A fitted model's guesses (not calculations)

## Fe$_2$Ni$_4$SiAl (space group P4/mmm)
ML-r2SCAN results
reflectivity (550 nm): 54.1 %